Q: What does ML-r2SCAN with HSE06 band edges give for Ta3Sn on BP(110) (remark: this method failed a lab check)?
A: The barrier height Φ_Bn is 1.19 eV.

Task: estimate the ML-r2SCAN with HSE06 band edges result for Fe₃Ge on a 4H-SiC (0001) substrate (remark: this method failed a lab check).
Answer: barrier height Φ_Bn 1.14 eV

Task: estimate the ML-r2SCAN with HSE06 band edges result for YPb₃ on an InAs (110) substrate (remark: this method failed a lab check).
Answer: barrier height Φ_Bn -0.57 eV

Q: What does ML-r2SCAN with HSE06 band edges give for ZrCu5 on Si(001), with segregated Mo (remark: this method failed a lab check)?
A: The barrier height Φ_Bn is 0.32 eV.

Task: estimate the ML-r2SCAN with HSE06 band edges result for CoSn2 on Si(001), with segregated C (remark: this method failed a lab check).
Answer: barrier height Φ_Bn 0.61 eV

Task: estimate the ML-r2SCAN with HSE06 band edges result for MgPd on β-Ga2O3(100) (remark: this method failed a lab check).
Answer: barrier height Φ_Bn 0.15 eV

Task: estimate the ML-r2SCAN with HSE06 band edges result for Sc₅Si₃ on a BAs (001) substrate (remark: this method failed a lab check).
Answer: barrier height Φ_Bn 0.95 eV

Task: estimate the ML-r2SCAN with HSE06 band edges result for PtSn₂ on a CdSe (10-10) substrate (remark: this method failed a lab check).
Answer: barrier height Φ_Bn 0.04 eV